Machine-learning estimates, not calculations

{"compound": "rhombohedral LaAlO3", "space_group": "R-3c", "system": "Sn on Al's site next to W on La's site", "method": "estimated HSE06 hybrid DFT", "remark": "shallow levels aren't counted", "trap level Et − Ev (0/1-) [eV]": 4.7}
{"compound": "2H-MoS2", "space_group": "P6_3/mmc", "system": "C atom occupying a Mo lattice site complexed with an I atom occupying a S lattice site", "method": "surrogate HSE06 hybrid DFT", "remark": "shallow levels aren't counted", "trap level Et − Ev (0/1-) [eV]": 0.57}
{"compound": "monoclinic HfO2", "space_group": "P2_1/c", "system": "Mg atom occupying a Hf lattice site complexed with a Si atom occupying an O lattice site", "method": "ML-HSE06 hybrid DFT", "remark": "shallow levels aren't counted", "trap level Et − Ev (3-/4-) [eV]": 4.24}
{"compound": "As1 Ga1", "system": "Ga on the As site complexed with an Y atom occupying a Ga lattice site", "method": "ML-estimated HSE06 hybrid DFT", "remark": "shallow levels aren't counted", "trap level Et − Ev (0/1-) [eV]": 0.61}
{"compound": "cassiterite (SnO2)", "system": "C atom occupying an O lattice site complexed with a Lu atom occupying a Sn lattice site", "method": "ML-HSE06 hybrid DFT", "remark": "shallow levels aren't counted", "trap level Et − Ev (5+/3+) [eV]": 1.79}
{"compound": "cubic Sc2O3", "system": "Sb atom occupying a Sc lattice site complexed with a Fe interstitial defect", "method": "estimated HSE06 hybrid DFT", "remark": "shallow levels aren't counted", "trap level Et − Ev (1+/0) [eV]": 4}
{"compound": "O1 Zn1", "system": "N atom occupying an O lattice site complexed with a F interstitial defect", "method": "ML-predicted HSE06 hybrid DFT", "remark": "shallow levels aren't counted", "trap level Et − Ev (2+/1+) [eV]": 0.79}
{"compound": "h-BN", "system": "Ga atom occupying a N lattice site complexed with a Zr atom occupying a B lattice site", "method": "surrogate HSE06 hybrid DFT", "remark": "shallow levels aren't counted", "trap level Et − Ev (3+/2+) [eV]": 0.49}
{"compound": "In1 P1", "system": "Sn atom occupying an In lattice site complexed with a vanadium interstitial defect", "method": "ML-predicted HSE06 hybrid DFT", "remark": "shallow levels aren't counted", "trap level Et − Ev (1+/0) [eV]": 1.22}
{"compound": "cubic diamond (C)", "system": "substitutional Al dopant complexed with a F interstitial defect", "method": "estimated HSE06 hybrid DFT", "remark": "shallow levels aren't counted", "trap level Et − Ev (0/1-) [eV]": 1.68}
{"compound": "beta-Ga2O3", "system": "Hf atom occupying a Ga lattice site complexed with a La atom occupying a Ga lattice site", "method": "surrogate HSE06 hybrid DFT", "remark": "shallow levels aren't counted", "trap level Et − Ev (2+/1+) [eV]": 0.32}
{"compound": "tetragonal SrTiO3", "system": "Hf atom occupying a Sr lattice site complexed with a Re atom occupying a Ti lattice site", "method": "ML-predicted HSE06 hybrid DFT", "remark": "shallow levels aren't counted", "trap level Et − Ev (2+/1+) [eV]": 3.15}
{"compound": "Si", "system": "substitutional P dopant complexed with a Cr interstitial defect", "method": "estimated HSE06 hybrid DFT", "remark": "shallow levels aren't counted", "trap level Et − Ev (1+/0) [eV]": 1.11}
{"compound": "alpha-SnO", "space_group": "P4/nmm", "system": "Li atom occupying a Sn lattice site complexed with an O vacancy", "method": "ML-predicted HSE06 hybrid DFT", "remark": "shallow levels aren't counted", "trap level Et − Ev (1+/1-) [eV]": 0.58}
{"compound": "4H-SiC", "space_group": "P63mc", "system": "interstitial C next to interstitial Cu", "method": "ML-HSE06 hybrid DFT", "remark": "shallow levels aren't counted", "trap level Et − Ev (3+/2+) [eV]": 0.28}
{"compound": "ordered Hf0.5Zr0.5O2", "space_group": "Pc", "system": "Mg atom occupying a Zr lattice site complexed with a Zr vacancy, long-range-ordered alloy", "method": "estimated HSE06 hybrid DFT", "remark": "shallow levels aren't counted", "trap level Et − Ev (0/1-) [eV]": 1.41}
{"compound": "rutile TiO2", "space_group": "P42/mnm", "system": "interstitial Cr next to interstitial H", "method": "estimated HSE06 hybrid DFT", "remark": "shallow levels aren't counted", "trap level Et − Ev (2+/1+) [eV]": 2.9}
{"compound": "O4 Si1 Zr1", "space_group": "I4_1/amd", "system": "Li atom occupying a Si lattice site complexed with a Ni atom occupying a Zr lattice site", "method": "ML-predicted HSE06 hybrid DFT", "remark": "shallow levels aren't counted", "trap level Et − Ev (1+/0) [eV]": 0.87}
{"compound": "quartz (SiO2)", "space_group": "P3_221", "system": "Na atom occupying a Si lattice site complexed with a Na interstitial defect", "method": "ML-estimated HSE06 hybrid DFT", "remark": "shallow levels aren't counted", "trap level Et − Ev (2+/1+) [eV]": 0.43}
{"compound": "N2 O1 Si2", "space_group": "Cmc2_1", "system": "Ba atom occupying a Si lattice site complexed with a P atom occupying a Si lattice site", "method": "ML-HSE06 hybrid DFT", "remark": "shallow levels aren't counted", "trap level Et − Ev (0/1-) [eV]": 2.13}
{"compound": "bixbyite In2O3", "space_group": "Ia-3", "system": "Cl on O's site next to a vacancy of In", "method": "ML-HSE06 hybrid DFT", "remark": "shallow levels aren't counted", "trap level Et − Ev (0/2-) [eV]": 1.79}
{"compound": "A-La2O3", "system": "Hf atom occupying a La lattice site complexed with a Sn atom occupying a La lattice site", "method": "ML-predicted HSE06 hybrid DFT", "remark": "shallow levels aren't counted", "trap level Et − Ev (2-/4-) [eV]": 5.03}
{"compound": "zincblende Si0.5Ge0.5", "space_group": "F-43m", "system": "O atom occupying a Si lattice site complexed with a Re atom occupying a Si lattice site, long-range-ordered alloy", "method": "surrogate HSE06 hybrid DFT", "remark": "shallow levels aren't counted", "trap level Et − Ev (0/1-) [eV]": 0.77}
{"compound": "Ga1 In1 O4 Zn1", "space_group": "P2/m", "system": "Be atom occupying a Zn lattice site complexed with a W atom occupying a Zn lattice site, long-range-ordered alloy", "method": "ML-HSE06 hybrid DFT", "remark": "shallow levels aren't counted", "trap level Et − Ev (3+/2+) [eV]": 2.15}
{"compound": "Mg1 O1", "system": "C atom occupying a Mg lattice site complexed with an O vacancy", "method": "ML-HSE06 hybrid DFT", "remark": "shallow levels aren't counted", "trap level Et − Ev (2+/0) [eV]": 4.08}
{"compound": "Ca1 F2", "space_group": "Fm-3m", "system": "Li atom occupying a Ca lattice site complexed with a S atom occupying a F lattice site", "method": "estimated HSE06 hybrid DFT", "remark": "shallow levels aren't counted", "trap level Et − Ev (5+/4+) [eV]": 0.09}
{"compound": "theta-Al2O3", "system": "Ag atom occupying an Al lattice site complexed with a F interstitial defect", "method": "ML-predicted HSE06 hybrid DFT", "remark": "shallow levels aren't counted", "trap level Et − Ev (1-/2-) [eV]": 2.31}
{"compound": "Hf1 O4 Si1", "space_group": "I4_1/amd", "system": "C atom occupying an O lattice site complexed with a Sr atom occupying a Si lattice site", "method": "ML-estimated HSE06 hybrid DFT", "remark": "shallow levels aren't counted", "trap level Et − Ev (1-/2-) [eV]": 4.35}
{"compound": "wurtzite AlN", "space_group": "P63mc", "system": "Y on Al's site next to interstitial Al", "method": "estimated HSE06 hybrid DFT", "remark": "shallow levels aren't counted", "trap level Et − Ev (1+/0) [eV]": 4.95}
{"compound": "α-quartz GeO2", "space_group": "P3121", "system": "interstitial Na next to interstitial Ni", "method": "estimated HSE06 hybrid DFT", "remark": "shallow levels aren't counted", "trap level Et − Ev (2+/1+) [eV]": 1.97}
{"compound": "monoclinic ZrO2", "space_group": "P2_1/c", "system": "Ge atom occupying a Zr lattice site complexed with a Si atom occupying a Zr lattice site", "method": "estimated HSE06 hybrid DFT", "remark": "shallow levels aren't counted", "trap level Et − Ev (2-/3-) [eV]": 5.18}
{"compound": "Ga1 N1", "system": "Be atom occupying a Ga lattice site complexed with a Cl interstitial defect", "method": "estimated HSE06 hybrid DFT", "remark": "shallow levels aren't counted", "trap level Et − Ev (1+/0) [eV]": 0.13}